Formula  Space group  Functional  Electron-phonon resistivity at 300 K [uOhm cm]
InPd₅Se  No. 123  ML-GGA-PBEsol  30.7
LaPd2  Fd-3m  ML-PBEsol with spin–orbit coupling  32.8
Fe₂Mg₃P₂Pt₂Sc₅Y  No. 160  ML-GGA-PBEsol  85
CrCuSiAs  P4/nmm  ML-PBEsol with spin–orbit coupling  36.5